Neural-network predictions for possibly hypothetical materials.

Calculations on a-Si<sub>18.6</sub>Ta<sub>12.9</sub>Y<sub>4.3</sub>O<sub>41.1</sub>N<sub>23.1</sub> with ML-HSE06 (remark: a learned potential made the glass) yield an estimated band gap including tail states of 3.49 eV. Calculations on a-Si<sub>13.4</sub>Ta<sub>9.4</sub>La<sub>7</sub>Al<sub>3.7</sub>O<sub>66.4</sub> with ML-r2SCAN+rVV10 (remark: a learned potential made the glass) yield a material density of 4.99 g/cm³. With ML-r2SCAN, we obtain for Co<sub>2</sub>MnSi (211) [P4<sub>2</sub>/mmc, No. 131] a vacuum work function of 4.35 eV. Calculations on ScPdAl [P6<sub>3</sub>/mmc, No. 194] with ML-r2SCAN yield a plasma energy ħω_p of 5.14 eV. With ML-r2SCAN+rVV10 with HSE06 band edges, we obtain for Pm-3n V3Sb(110) on C2/c Ta2O5(110) (remark: this method failed a lab check) an electron barrier height of 0.56 eV. With ML-r2SCAN+rVV10, we obtain for Cm AlGa3N4(010) [wurtzite (11-20)] on Fd-3m CoCr2O4(110) (remark: this method failed a lab check) a work of separation per unit area of 2.15 J/m2. Calculations on Rb4ZnH6I3Cl3 [Cc] with ML-r2SCAN+rVV10 yield a m<sub>e</sub>* of 0.58 m_e. Calculations on Ba2AgGa4Si3 [P-4m2] with ML-r2SCAN yield a G of 33.2 GPa.